Estimated by a model fitted to DFT

[estimated r2SCAN+rVV10] trigonal MgI2(0001)/cubic BP(111)B interface: work of separation = 0.21 J/m^2
[estimated r2SCAN+rVV10] Cmcm InPO4(011) on F-43m ZnS(100): work of separation = 1.44 J/m^2
[estimated r2SCAN+rVV10] β-Mo2N(101)/hexagonal Zr3Al3C5(0001) interface: work of separation = 3.5 J/m^2
[estimated r2SCAN+rVV10] P6/mmm ThNi2(10-11) on Cmcm NiB(111): work of separation = 3.63 J/m^2
[estimated r2SCAN+rVV10] film of Pt3Sn(111) on Sc-terminated ScB2(0001) (remark: this method has passed no lab check, and failed one on pairs that react): work of separation = 4.34 J/m^2
[estimated r2SCAN+rVV10] Fd-3m ScNi2(100) on I4/mcm Mo5Ge3(100): work of separation = 3.12 J/m^2
[estimated r2SCAN+rVV10] Pnma Pt2Ge3(100) on Pnma Cd2GeAs4(001) (remark: this method failed a lab check: work of separation): work of separation = 1.63 J/m^2
[estimated r2SCAN+rVV10] hexagonal BaNiO3(10-10)/β-K2SO4(100) interface: work of separation = 0.66 J/m^2
[estimated r2SCAN+rVV10] Fm-3m HfO2(110) on Pm-3m SrZrO3(110): work of separation = 1.75 J/m^2
[estimated r2SCAN+rVV10] orthorhombic LaRh(010)/orthorhombic Nb5B6(010) interface: work of separation = 2.76 J/m^2
[estimated r2SCAN+rVV10] CrB-type TaB(001)/rhombohedral Y2C(0001) interface: work of separation = 2.69 J/m^2
[estimated r2SCAN+rVV10] delafossite PtCoO2(0001)/tetragonal Ta3B2(110) interface: work of separation = 7.04 J/m^2
[estimated r2SCAN+rVV10] tetragonal Mo2B(101)/B2 HoMg(100) interface: work of separation = 3.49 J/m^2
[estimated r2SCAN+rVV10] cubic TaC(100)/trigonal Ta2C(10-10) interface: work of separation = 4.86 J/m^2
[estimated r2SCAN+rVV10] R-3m GaGeTe(0001) on Fd-3m Ge(110): work of separation = 0.28 J/m^2
[estimated r2SCAN+rVV10] δ-ZnCl2(110)/rhombohedral KTbS2(10-11) interface: work of separation = 0.59 J/m^2
[estimated r2SCAN+rVV10] tetragonal MgH2(101)/olivine-type BeAl2O4(100) interface: work of separation = 1.86 J/m^2
[estimated r2SCAN+rVV10] P63/mmc Ru(10-10) on Cmcm CaAg(001): work of separation = 2.8 J/m^2
[estimated r2SCAN+rVV10] orthorhombic Ru5Si3(010)/rhombohedral NdAlO3(01-12) interface (remark: this method failed a lab check: work of separation): work of separation = 1.62 J/m^2
[estimated r2SCAN+rVV10] film of Pb(001) on CdF2(111) (remark: this method failed a lab check: a work of adhesion's change between two substrates): work of separation = 0.56 J/m^2
[estimated r2SCAN+rVV10] WC-type ZrTe(11-20)/orthorhombic SrSnO3(010) interface (remark: this method failed a lab check: work of separation): work of separation = 2.35 J/m^2
[estimated r2SCAN+rVV10] film of Cd(0001) on Si2N2O(010) (remark: this method failed its lab check): work of separation = 0.94 J/m^2
[estimated r2SCAN+rVV10] film of Zr(0001) on WSi2(110) (remark: this method has passed no lab check, and failed one on pairs that react): work of separation = 4.17 J/m^2
[estimated r2SCAN+rVV10] tetragonal HfH2(101)/cubic BaO(100) interface (remark: this method failed a lab check: work of separation): work of separation = 0.84 J/m^2